Machine-learning estimates, not calculations

* wurtzite AlN, 1NN complex of a single H interstitial with Sn occupying one Al site: ML-HSE06 binding energy of the -2 complex -0.09 eV